Estimates, from a fitted model

For each compound: ML-estimated lattice parameter [Å]; ML-estimated highest phonon frequency [cm⁻¹]; ML-estimated Debye temperature [kelvin]; ML-estimated bulk modulus [GPa]; ML-estimated Young's modulus E [GPa]
Rb2Na0.99K0.01MoF6 [#225] 8.56, 483, 312, 46.4, 53
SrRb2F6 [#225] 7.01, 417, 209, 26.2, 27.5
SrCu6 [#221] 5.382, 240, 292, 84, 89
Eu4AsBr6 [#186] 8.50, 176, 164, 27.4, 35.1
BaCa2Bi2S4F4 [I4/mmm] 4.040, 390, 258, 55, 70
CrCoNi0.75Pd0.25 [#225] 3.569, 287, 443, 177, 219
Nd2SrZnO5 [#140] 6.82, 637, 402, 126, 161
Na6Fe2I16SC4 [#203] 15.29, 612, 121, 13.1, 14.1
La3CdN [#221] 4.937, 275, 218, 61, 85
Sc2Si3Ni [#190] 7.34, 423, 540, 120, 193
Cs6AsSe5Cl [F-43m] 13.70, 284, 119, 14.8, 16.6
Sr4Ca4K3Cu6O19 [I4/mmm] 4.224, 644, 423, 95, 132
Ir3As2 [#83] 6.62, 282, 255, 227, 204
LaSb2Pt2 [#129] 4.635, 187, 197, 111, 89
CdCu2Sb [I4/mmm] 5.264, 177, 201, 80, 73
K3NbF8 [P63mc] 6.45, 588, 283, 26.6, 36.3
CaBiAu3 [#205] 7.42, 175, 140, 77, 55
As1.8Ba4OP0.2 [I4/mmm] 5.107, 313, 192, 40.6, 55
Rb3Zr2Br9 [#194] 7.88, 227, 133, 13.4, 17.6
Al2Cu0.86Zn0.14O4 [Fd-3m] 8.49, 792, 702, 203, 246
Rb0.87Na0.13MgF3 [#221] 4.630, 486, 470, 71, 103
HoOF0.85H0.15 [#129] 4.895, 858, 389, 139, 175
Ba3Co0.84Ir1.16O6 [R-3c] 10.05, 650, 281, 113, 111
BaAlCoO4 [#173] 6.37, 863, 387, 94, 105